Rough figures, taken from calculations and perturbed at random

ordered zinc-blende SiGe in F-43m, Cu_i diffusion, singly positive by approximate HSE06 (remark: The lowest form's or the saddle's largest moves, in the smaller cell and then in HSE06, add up to over 0.8 Å, so HSE06's value is less sure) -> three-dimensional migration energy 0.08 eV
ZnTe, Cl_i diffusion, singly negative by approximate HSE06 -> three-dimensional migration energy 0.99 eV